These calculated values have been blurred a little, so none is exact

| Crystal | Symmetry | System | Functional | Remark | Result |
|---|---|---|---|---|---|
| 4H-SiC | P63mc | Al on Si's site next to O on C's site | approximate HSE | - | complex binding energy for E_F at midgap (isolated defects minus complex) 1.79 eV |
| anatase TiO2 | I41/amd | Mg on Ti's site next to a vacancy of O | approximate HSE | - | complex binding energy for E_F at the CBM (isolated defects minus complex) 0.4 eV |
| zinc blende indium phosphide | F-43m, cubic | Se(P)–H(i) complex | approximate HSE | - | complex binding energy for neutral pair from neutral constituents (isolated defects minus complex) 1.17 eV |
| low quartz (silica) | - | Ga(Si)–Ge(Si) complex | approximate HSE | - | complex binding energy for (Ga(Si)-Ge(Si))^{+1} formed from Ga(Si)^{+1} + Ge(Si)^{0} (isolated defects minus complex) 0.18 eV |
| HfO2 | Pca21 | Al on Hf's site next to Ti on Hf's site | approximate HSE | - | complex binding energy for (Al(Hf)-Ti(Hf))^{0} formed from Al(Hf)^{0} + Ti(Hf)^{0} (isolated defects minus complex) 0.34 eV |
| wurtzite GaN | P63mc | Ca on Ga's site next to Cd on Ga's site | approximate HSE | - | complex binding energy for neutral pair from neutral constituents (isolated defects minus complex) 0.62 eV |
| beta-gallium oxide | C2/m, monoclinic | S(O)–O(i) complex | approximate HSE | - | complex binding energy for neutral pair from neutral constituents (isolated defects minus complex) 1.19 eV |
| monoclinic zirconia | P21/c, monoclinic | N(O)–Si(Zr) complex | approximate HSE | the host may rearrange around N_O(+3) | complex binding energy for (N(O)-Si(Zr))^{+3} formed from N(O)^{+3} + Si(Zr)^{0} (isolated defects minus complex) 2.64 eV |
| wurtzite AlN | P63mc | Li on Al's site next to O on N's site | approximate HSE | - | complex binding energy for (Li(Al)-O(N))^{-1} formed from Li(Al)^{-2} + O(N)^{+1} (isolated defects minus complex) 2.12 eV |
| zinc blende gallium arsenide | - | In(Ga)–Se(As) complex | approximate HSE | - | complex binding energy for E_F at the CBM (isolated defects minus complex) 0.22 eV |
| HZO (HfZrO4) | Pc, monoclinic | Si(Hf)–Ta(Hf) complex, long-range-ordered alloy | approximate HSE | - | complex binding energy for neutral pair from neutral constituents (isolated defects minus complex) 0.39 eV |
| diamond (carbon) | - | N(C)–V(C) complex | approximate HSE | - | complex binding energy for E_F at midgap (isolated defects minus complex) 3.46 eV |
| diamond cubic silicon | Fd-3m, cubic | Zn(Si)–O(i) complex | approximate HSE | - | complex binding energy for neutral pair from neutral constituents (isolated defects minus complex) 0.69 eV |
| α-Al2O3 | R-3c | C on Al's site next to Ca on Al's site | approximate HSE | - | complex binding energy for (C(Al)-Ca(Al))^{+3} formed from C(Al)^{+2} + Ca(Al)^{+1} (isolated defects minus complex) 0.89 eV |
| h-BN | P63/mmc | B on N's site next to O on N's site | approximate HSE | - | complex binding energy for neutral pair from neutral constituents (isolated defects minus complex) 3.25 eV |
| rutile tin dioxide | P42/mnm, tetragonal | N(O)–N(O) complex | approximate HSE | - | complex binding energy for (N(O)-N(O))^{+2} formed from N(O)^{0} + N(O)^{+2} (isolated defects minus complex) 3.11 eV |
| tetragonal tin monoxide | - | Ga(Sn)–Y(Sn) complex | approximate HSE | - | complex binding energy for E_F at the VBM (isolated defects minus complex) 0.55 eV |